| Crystal | Symmetry | Theory | Result |
|---|---|---|---|
| ZnGa₂Te₂Se₂ | C2 | ML-r²SCAN and r²SCAN+rVV10 | high-frequency dielectric constant 8.1 |
| CaFeScO₄ (calcium iron scandium oxide) | Pmc2₁ | ML-r²SCAN+U and HSE06 | high-frequency dielectric constant 4.42 |
| BaCdSiTe₄ | Ama2 | ML-r2SCAN | clamped-ion permittivity ε_∞ computed with the r2SCAN functional 6.79 |
| TlPtF5 | I-4m2 | ML-HSE06 | high-frequency dielectric constant 2.79 |
| Ba₃Sr₂Al₄Mo₃S₂₀ | P2₁/m | ML-r2SCAN | high-frequency dielectric constant 5.56 |
| Na₂SiSe₃ | Cmc2₁ | ML-r²SCANh | high-frequency dielectric constant 4.07 |
| hafnium tungstate | P3̄1c | ML-HSE06, on the structure from r²SCAN+U | high-frequency dielectric constant 3.29 |
| Ta₂MoO₈ (tantalum molybdenum oxide) | Cm | ML-HSE06 | high-frequency dielectric constant 4.29 |
| K₂Bi₃H₂Se₃ | P1̄ | ML-HSE06 | high-frequency dielectric constant 8.3 |
| praseodymium formate | R3m | ML-HSE06 | high-frequency dielectric constant 2.75 |
| Pb₆CdTe₇ (lead cadmium telluride) | R3̄ | ML-r2SCAN | clamped-ion permittivity ε_∞ computed with the r2SCAN functional 21.1 |
| Na₃LaO₃ (sodium lanthanum oxide) | P3̄1m | ML-PBEsol+U | high-frequency dielectric constant 3.42 |